# Learned estimates of DFT results for possibly hypothetical materials

According to ML-r2SCAN meta-GGA, cubic TiMoRu2 (space group Fm-3m, #225) has a ⟨ε2^inter⟩ (800–2500 nm) of 42.2.